Properties predicted by machine learning for possibly hypothetical materials (not first-principles results):

## Sr₄As₂O(001) with a pentatitanium trisilicide (101̄0) overlayer
ML-r²SCAN+rVV10 with HSE06 band edges results
remark: this method failed a lab check
φBn: -0.1 eV